ML estimates for known or invented materials (not first-principles results).

[an ML model of a dielectric-dependent hybrid+SOC] lanthanum gallate/Ag₀.₅K₀.₅TaO₃ heterojunction grown on SrGeO₃(001) (remark: this method failed a lab check): valence band discontinuity ΔEv (positive if higher in the first layer) = -0.40 eV
[an ML model of a dielectric-dependent hybrid+SOC] calcium zirconate/Bi₀.₅La₀.₅LuO₃ heterojunction grown on BaSn₀.₅Ti₀.₅O₃(001) (remark: this method failed a lab check): valence band discontinuity ΔEv (positive if higher in the first layer) = -1.40 eV
[an ML model of a dielectric-dependent hybrid+SOC] KNbO3/NaTa0.5Sb0.5O3 on KTaO3(001) (remark: this method failed a lab check): valence band discontinuity ΔEv (positive if higher in the first layer) = 0.51 eV
[an ML model of a dielectric-dependent hybrid+SOC] β-AlGaO₃/β-Al₀.₅In₀.₂₅Ga₁.₂₅O₃ heterojunction grown on β-Al₀.₅Ga₁.₅O₃(001) (remark: this method failed a lab check): valence band discontinuity ΔEv (positive if higher in the first layer) = -0.20 eV
[an ML model of a dielectric-dependent hybrid+SOC] β-Al0.25In0.25Ga1.5O3/β-Al1.5In0.5O3 on β-Al0.5Ga1.5O3(001) (remark: this method failed a lab check): valence band discontinuity ΔEv (positive if higher in the first layer) = 0.26 eV
[an ML model of a dielectric-dependent hybrid+SOC] BaZrO3/Y0.5Bi0.5ScO3 on SrTiO3(001) (remark: this method failed a lab check): valence band discontinuity ΔEv (positive if higher in the first layer) = -1.39 eV
[an ML model of a dielectric-dependent hybrid+SOC] Pb₀.₅Ca₀.₅TiO₃/KSb₀.₂₅Ta₀.₇₅O₃ heterojunction grown on KTa₀.₇₅Sb₀.₂₅O₃(001) (remark: this method failed a lab check): valence band discontinuity ΔEv (positive if higher in the first layer) = 1.53 eV
[an ML model of a dielectric-dependent hybrid+SOC] Ag₀.₅K₀.₅NbO₃/potassium tantalate heterojunction grown on BaSn₀.₅Ge₀.₅O₃(001) (remark: this method failed a lab check): valence band discontinuity ΔEv (positive if higher in the first layer) = 0.40 eV
[an ML model of a dielectric-dependent hybrid+SOC] strontium stannate/BaTi₀.₅Sn₀.₅O₃ heterojunction grown on SrZrO₃(001) (remark: this method failed a lab check): valence band discontinuity ΔEv (positive if higher in the first layer) = -0.43 eV
[an ML model of a dielectric-dependent hybrid+SOC] β-Ga₁.₂₅Al₀.₇₅O₃/β-In₀.₂₅Al₀.₇₅GaO₃ heterojunction grown on β-Al₁.₂₅Ga₀.₇₅O₃(010) (remark: this method failed a lab check): valence band discontinuity ΔEv (positive if higher in the first layer) = -0.04 eV
[an ML model of a dielectric-dependent hybrid+SOC] β-Ga₀.₇₅Al₁.₂₅O₃/β-Ga₁.₂₅Al₀.₇₅O₃ heterojunction grown on β-Al₁.₅In₀.₅O₃(−201) (remark: this method failed a lab check): valence band discontinuity ΔEv (positive if higher in the first layer) = -0.18 eV
[an ML model of a dielectric-dependent hybrid+SOC] β-AlGaO3/β-Al1.5Ga0.5O3 on β-Al0.5In0.25Ga1.25O3(001) (remark: this method failed a lab check): valence band discontinuity ΔEv (positive if higher in the first layer) = 0.18 eV
[an ML model of a dielectric-dependent hybrid+SOC] Ba0.5Sr0.5ZrO3/CaSnO3 on KTaO3(001) (remark: this method failed a lab check): valence band discontinuity ΔEv (positive if higher in the first layer) = 0.34 eV
[an ML model of a dielectric-dependent hybrid+SOC] PbHf₀.₇₅Zr₀.₂₅O₃/BaGe₀.₅Sn₀.₅O₃ heterojunction grown on LaGaO₃(001) (remark: this method failed a lab check): valence band discontinuity ΔEv (positive if higher in the first layer) = 1.14 eV
[an ML model of a dielectric-dependent hybrid+SOC] lead titanate/potassium metaantimonate heterojunction grown on LSAT(001) (remark: this method failed a lab check): valence band discontinuity ΔEv (positive if higher in the first layer) = 1.73 eV
[an ML model of a dielectric-dependent hybrid+SOC] β-Al1.25In0.5Ga0.25O3/β-Al1.5In0.25Ga0.25O3 on β-Ga2O3(010) (remark: this method failed a lab check): valence band discontinuity ΔEv (positive if higher in the first layer) = 0.04 eV
[an ML model of a dielectric-dependent hybrid+SOC] β-Al₀.₂₅In₀.₂₅Ga₁.₅O₃/β-Ga₁.₇₅In₀.₂₅O₃ heterojunction grown on β-Lu₂O₃(−201) (remark: this method failed a lab check): valence band discontinuity ΔEv (positive if higher in the first layer) = 0.04 eV
[an ML model of a dielectric-dependent hybrid+SOC] Sr0.5Pb0.5HfO3/SrHf0.25Sn0.75O3 on SrTiO3(001) (remark: this method failed a lab check): valence band discontinuity ΔEv (positive if higher in the first layer) = 1.57 eV
[an ML model of a dielectric-dependent hybrid+SOC] Y₀.₅La₀.₅ScO₃/Ag₀.₅K₀.₅SbO₃ heterojunction grown on LaAl₀.₇₅Ga₀.₂₅O₃(001) (remark: this method failed a lab check): valence band discontinuity ΔEv (positive if higher in the first layer) = -0.45 eV
[an ML model of a dielectric-dependent hybrid+SOC] Sr0.5Pb0.5TiO3/SrSnO3 on SrTiO3(001) (remark: this method failed a lab check): valence band discontinuity ΔEv (positive if higher in the first layer) = 1.87 eV
[an ML model of a dielectric-dependent hybrid+SOC] β-Ga₁.₂₅Al₀.₇₅O₃/β-Ga₀.₇₅Al₁.₂₅O₃ heterojunction grown on β-AlGaO₃(−201) (remark: this method failed a lab check): valence band discontinuity ΔEv (positive if higher in the first layer) = 0.18 eV
[an ML model of a dielectric-dependent hybrid+SOC] barium titanate/LaSc₀.₇₅Al₀.₂₅O₃ heterojunction grown on BaSn₀.₂₅Ti₀.₇₅O₃(001) (remark: this method failed a lab check): valence band discontinuity ΔEv (positive if higher in the first layer) = 0.25 eV
[an ML model of a dielectric-dependent hybrid+SOC] potassium niobate/lead titanate heterojunction grown on KSbO₃(001) (remark: this method failed a lab check): valence band discontinuity ΔEv (positive if higher in the first layer) = -1.04 eV
[an ML model of a dielectric-dependent hybrid+SOC] PbHf0.75Ge0.25O3/SrZr0.25Sn0.75O3 on LaAl0.5Lu0.5O3(001) (remark: this method failed a lab check): valence band discontinuity ΔEv (positive if higher in the first layer) = 1.41 eV
[an ML model of a dielectric-dependent hybrid+SOC] Sr0.5Ca0.5SnO3/KNb0.75Sb0.25O3 on CaZrO3(001) (remark: this method failed a lab check): valence band discontinuity ΔEv (positive if higher in the first layer) = -0.54 eV
[an ML model of a dielectric-dependent hybrid+SOC] Pb₀.₅Sr₀.₅SnO₃/LaIn₀.₅Ga₀.₅O₃ heterojunction grown on SrTiO₃(001) (remark: this method failed a lab check): valence band discontinuity ΔEv (positive if higher in the first layer) = 0.66 eV
[an ML model of a dielectric-dependent hybrid+SOC] β-In₀.₅Al₁.₅O₃/β-AlGa₀.₅In₀.₅O₃ heterojunction grown on β-Al₀.₂₅Ga₁.₇₅O₃(010) (remark: this method failed a lab check): valence band discontinuity ΔEv (positive if higher in the first layer) = -0.19 eV
[an ML model of a dielectric-dependent hybrid+SOC] LaSc₀.₇₅Ga₀.₂₅O₃/strontium hafnate heterojunction grown on SrZr₀.₅Sn₀.₅O₃(001) (remark: this method failed a lab check): valence band discontinuity ΔEv (positive if higher in the first layer) = 0.57 eV
[an ML model of a dielectric-dependent hybrid+SOC] β-Al0.5In0.25Ga1.25O3/β-Al1.25In0.5Ga0.25O3 on β-In0.25Ga1.75O3(−201) (remark: this method failed a lab check): valence band discontinuity ΔEv (positive if higher in the first layer) = 0.12 eV
[an ML model of a dielectric-dependent hybrid+SOC] β-In₀.₅Al₁.₅O₃/β-Al₀.₂₅In₀.₂₅Ga₁.₅O₃ heterojunction grown on β-Ga₂O₃(001) (remark: this method failed a lab check): valence band discontinuity ΔEv (positive if higher in the first layer) = -0.29 eV
[an ML model of a dielectric-dependent hybrid+SOC] β-Ga₀.₅Al₁.₅O₃/β-AlGa₀.₅In₀.₅O₃ heterojunction grown on β-In₀.₂₅Ga₁.₇₅O₃(001) (remark: this method failed a lab check): valence band discontinuity ΔEv (positive if higher in the first layer) = -0.25 eV
[an ML model of a dielectric-dependent hybrid+SOC] PbTi₀.₇₅Zr₀.₂₅O₃/Ca₀.₅Ba₀.₅TiO₃ heterojunction grown on NdScO₃(001) (remark: this method failed a lab check): valence band discontinuity ΔEv (positive if higher in the first layer) = 0.78 eV